Machine-learning estimates for materials that may not exist (not simulated directly)

Calculations on amorphous Ta87C13 oxynitride with 32% N with ML-r2SCAN+rVV10 (remark: a learned potential made the glass) yield a density of 7.96 g/cm³.